Q: What does ML-r²SCAN+rVV10 with HSE06 band edges give for F-43m BeSe(110) on P4/nmm BiOCl(001)?
A: The barrier height for holes going from BeSe to BiOCl is 2.09 eV.

Q: What does ML-r²SCAN+U give for barium nickel diphosphate [P-1, no. 2]?
A: The hole effective mass m$_{h}$* is 15.4 m0.

Q: What does ML-r²SCAN with HSE06 band edges give for SiGe(100) with an Ag$_{3}$Sb overlayer (remark: this method failed a lab check)?
A: The n-type SBH is 0.76 eV.

Q: What does ML-HSE06 give for a (11-21) slab of Bi$_{7}$ScGe$_{8}$Te$_{20}$ [P3m1, no. 156] (from the bulk band edges)?
A: The ionization potential (IP) is 4.97 eV.

Task: estimate the ML-r2SCAN result for La$_{2}$InCu$_{4}$TePd$_{8}$ [I-4m2, no. 119].
Answer: unscreened plasma frequency 3.33 eV

Task: estimate the ML-HSE06 result for a vacant fluorine site in AcIrF$_{6}$ [R-3, no. 148] (remark: further charges may be stable).
Answer: trap level E$_{t}$ − E$_{v}$ (0/-) 2.26 eV

Task: estimate the ML-r2SCAN result for K6Al3Sb2P3 [Ima2].
Answer: static ε$_{r}$ 10.2

Task: estimate the ML-r²SCAN+rVV10 with HSE06 band edges result for selenium on the aluminum site in Al$_{4}$GeSe$_{7}$ [Pc, no. 7] (remark: further charges may be stable).
Answer: trap level E$_{t}$ − E$_{v}$ (0/-) 1.18 eV

Q: What does ML-RPBE give for a (0001) slab of Li$_{6}$CuGa$_{2}$ [R-3m, no. 166]?
A: The E$_{ads}$(H) from RPBE is -0.21 eV.

Q: What does ML-r²SCAN with HSE06's shift give for glassy hafnium germanium tantalum silicon oxide (Ge/(Hf+Ge+Ta+Si) = 0.15, Ta/(Hf+Ge+Ta+Si) = 0.06, Si/(Hf+Ge+Ta+Si) = 0.04) (remark: a learned potential made the glass; this method failed a lab check)?
A: The predicted optical gap E$_{opt}$ from Tauc extrapolation is 5.25 eV.

Q: What does ML-r2SCAN give for a (112) slab of NdCoSi$_{3}$ [I4mm, no. 107]?
A: The surface energy σ is 1.39 J m-2.

Q: What does ML-HSE06 give for LaFeIrAs$_{2}$ [I-4m2, no. 119]?
A: The predicted band gap E$_{g}$ is 0.00 eV.

Task: estimate the ML-r²SCAN+U result for CaFe$_{2}$SnMoO$_{7}$ [P-3, no. 147].
Answer: B$_{0}$ 132 GPa

Task: estimate the ML-r2SCAN result for the (110) surface of Y3Au3Sn4 [I-43d].
Answer: surface energy σ 1.02 J m-2

Q: What does ML-HSE06 give for SCu$_{3}$V$_{2}$O$_{8}$(OH)$_{2}$ [C2/m, no. 12]?
A: The high-frequency dielectric constant ε$_{∞}$ is 3.78.

Task: estimate the ML model of a dielectric-dependent hybrid + SOC result for the interface of Y$_{0.5}$Bi$_{0.5}$LuO$_{3}$ with KTaO$_{3}$, (001) orientation, at the in-plane lattice constant of CaZrO$_{3}$ (remark: this method failed a lab check).
Answer: barrier height for electrons going from Y$_{0.5}$Bi$_{0.5}$LuO$_{3}$ to KTaO$_{3}$ -1.52 eV

Task: estimate the ML-r²SCAN+rVV10 result for LiInTeS [I212121].
Answer: B$_{0}$ 32.8 GPa

Task: estimate the ML-r2SCAN result for trigonal MoTiHf2AsP2 [No. 157].
Answer: room-temperature resistivity 54 μΩ cm

Task: estimate the ML-r²SCAN+rVV10 with HSE06 band edges result for Fm-3m YH2(111) on F-43m GaN(100) (remark: this method failed a lab check).
Answer: n-type SBH 0.96 eV

Q: What does ML-r²SCAN+rVV10 give for tetragonal LaOF(100) with a cubic BaO(100) overlayer (remark: this method failed a lab check)?
A: The work of separation W$_{sep}$ is 0.98 J m-2.

Task: estimate the ML-r2SCAN result for Sr$_{2}$PtHfO$_{6}$ [C2/m, no. 12].
Answer: static ε$_{r}$ 18.3

Task: estimate the ML-HSE06 result for N on O's site in Sc2Si2O7 [P21/m] (remark: further charges may be stable).
Answer: trap level E$_{t}$ − E$_{v}$ (0/-) 2.60 eV

Q: What does ML-r2SCAN give for a (101) slab of Ti$_{6}$Ta$_{2}$O [I4/mmm, no. 139]?
A: The surface energy σ is 2.17 J m-2.

Q: What does ML-r²SCAN with HSE06's shift give for glassy tellurium lead indium lanthanum oxide (Pb/(Te+Pb+In+La) = 0.32, In/(Te+Pb+In+La) = 0.22, La/(Te+Pb+In+La) = 0.05) (remark: a learned potential made the glass; this method failed a lab check)?
A: The predicted optical gap E$_{opt}$ from Tauc extrapolation is 3.35 eV.